ThRuSn2 [P21/m, No. 11]
functional: ML-r2SCAN meta-GGA
B_0: 103 GPa

Na3GdBr6 [P21/c, No. 14], (11-2) surface
functional: ML-r2SCAN meta-GGA
ionisation energy: 7.11 eV

MgNbOsGa [F-43m]
functional: ML-r2SCAN, quasi-harmonic to first order
mean linear thermal expansion coefficient at 300 K from r2SCAN: 8.3 ppm/°C

Si3O4 [Cmmm, No. 65], neutral vacant Si site, Si-rich limit
functional: ML-r2SCAN+U
energy of formation: 2.28 eV

Co3W/a-ZrO2 interface
functional: ML-r2SCAN meta-GGA
remark: a learned potential made the glass
ideal work of separation with unrelaxed surfaces: 2.37 J/m^2

BaSiSe2S [Pnma, No. 62]
functional: ML-r2SCAN meta-GGA
B_0: 33.0 GPa

Zn4In4GaO [Imm2, No. 44]
functional: ML-r2SCAN meta-GGA
B_0: 60 GPa

amorphous C80Al20 oxide
functional: ML-r2SCAN meta-GGA
remark: a learned potential made the glass
static relative permittivity: 4.48

CaCdIn2Cu2P10 [C2/c, No. 15]
functional: ML-r2SCAN+rVV10
modulus of rigidity (G): 38.2 GPa

I4/mmm VNi3(112) on P63cm GdInO3(10-10)
functional: ML-r2SCAN+rVV10 with HSE06 band edges
remark: this method failed a lab check; 4f levels left out
Schottky barrier Φ_n: 0.42 eV

CsVP2S7 [C2, No. 5]
functional: ML-r2SCAN meta-GGA
formation energy: -0.78 eV atom⁻¹

AcAs [Cmcm, No. 63]
functional: ML-r2SCAN meta-GGA
formation energy: -1.64 eV atom⁻¹

ordered Cd0.75Mg0.25Te [I-42m, No. 121], Li on the Mg site
functional: ML-r2SCAN+rVV10 with HSE06 band edges
remark: further charges may be stable
ε(0/-1) − E_v: 0.11 eV

Sr5YMn2RhO11 [P-31m, No. 162], neutral vacant O site, O-rich limit
functional: ML-r2SCAN+U
energy of formation: 3.93 eV

amorphous SiO2/HfO2 with an oxide layer of 50% Ba and 50% Pm
functional: ML-r2SCAN meta-GGA
remark: a learned potential made the glass; this method failed a lab check; the HfO2 is largely crystalline
Vth change: -1.023 V

junction between β-AlxIn1−xGaO3 (x = 0.75) and β-Al1.5In0.25Ga0.25O3, (001) orientation, at the in-plane lattice constant of β-Al0.5In0.5GaO3
functional: an ML model of a dielectric-dependent hybrid + spin-orbit coupling
remark: this method failed a lab check
valence band step from β-Al1.5In0.25Ga0.25O3 to β-Al0.75In0.25GaO3: 0.29 eV